Machine-learning estimates, not calculations

Compound  Space group  System  Functional  Migration barrier [eV]
zinc selenide  F-43m, no. 216  Sn diffusing interstitially, zinc-blende, net charge 0  ML-estimated r2SCAN  0.74